Values estimated by a neural network.

With ML-DFT-r2SCAN, we obtain for HgBeSe2 (space group Pna21) a maximum longitudinal piezoelectric coefficient e33* of 0.19 C/m2.